Estimated by a model fitted to DFT

Calculations on the nearest-neighbour configuration of interstitial Ga and the Hf_Ga substitutional defect in wurtzite GaN (P63mc) with ML-estimated HSE06 (remark: shallow levels aren't counted) yield a +4/+2 charge-state transition energy above the VBM of 1.52 eV.
With estimated HSE06, we obtain for the 1NN complex of an extra Cu atom between lattice sites with an interstitial H atom in fluorite CaF2 (remark: shallow levels aren't counted) a +2/0 level relative to the VBM of 5.35 eV.
Calculations on vanadium in an interstitial position paired with C in an interstitial position in diamond cubic Si (Fd-3m) with ML-estimated HSE (remark: shallow levels aren't counted) yield a transition level above valence band (+1/0) of 0.77 eV.
Calculations on the Zn_Ti-Na_i complex in anatase TiO2 with ML-predicted HSE06 (remark: shallow levels aren't counted) yield a transition level above valence band (+2/+1) of 0.62 eV.
Calculations on the Cr interstitial adjacent to an interstitial Cu atom in ceria (CeO2) (Fm-3m) with ML-estimated HSE06 (remark: shallow levels aren't counted) yield a transition level above valence band (+2/+1) of 2.82 eV.
With estimated HSE06, we obtain for substitutional Ga on the La site with Mn at a site normally held by La as its nearest neighbour in rhombohedral perovskite LaAlO3 (remark: shallow levels aren't counted) a transition level above valence band (+1/0) of 1.19 eV.
Calculations on C on O's site next to Hf on Be's site in wurtzite BeO (P63mc) with estimated HSE06 (remark: shallow levels aren't counted) yield a transition level for +5/+4 relative to the VBM of 0.65 eV.
Calculations on a complex of carbon in place of one oxygen atom and a C_i interstitial in α-quartz SiO2 (P3221) with ML-predicted HSE06 (remark: shallow levels aren't counted) yield a ε(-2/-4) − E_V of 7.61 eV.
With estimated HSE06, we obtain for Lu on Zr's site next to W on Hf's site in Hf0.5Zr0.5O2 in hafnia's polar orthorhombic form, with Hf and Zr in alternate (001) planes (remark: shallow levels aren't counted) a -2/-4 thermodynamic level (from VBM) of 5.11 eV.
Calculations on a complex of P replacing an O atom and a Te_O substitution in theta-Al2O3 (C2/m) with estimated HSE06 (remark: shallow levels aren't counted) yield a position of the +1/0 level above the VBM of 3.31 eV.
Calculations on N on Ge's site next to Sn on Ge's site in SiGe, ordered as zinc blende (the real alloy is random) with ML-HSE06 (remark: shallow levels aren't counted) yield a E(0/-1) − E_VBM of 0.73 eV.
Calculations on interstitial Li next to interstitial Ni in monoclinic HfO2 with ML-predicted HSE06 (remark: shallow levels aren't counted) yield a position of the 0/-1 level above the VBM of 5.23 eV.
Calculations on the Zn-on-Si substitution next to Ga occupying one Si site in 4H-SiC with ML-HSE06 (remark: shallow levels aren't counted) yield a transition level above valence band (-1/-2) of 0.88 eV.
With estimated HSE06, we obtain for Al in place of one Ga atom paired with W in place of one Ga atom in zinc-blende GaAs (remark: shallow levels aren't counted) a transition level above valence band (+1/0) of 0.99 eV.
Calculations on the O monovacancy and a single Ti atom replacing Sc side by side in cubic Sc2O3 (Ia-3) with surrogate HSE06 (remark: shallow levels aren't counted) yield a transition level above valence band (+1/0) of 4.24 eV.
With estimated HSE06, we obtain for Cl on the O site next to a Cu interstitial in beta-Ga2O3 (C2/m) (remark: shallow levels aren't counted) a +2/0 charge-state transition energy above the VBM of 3.68 eV.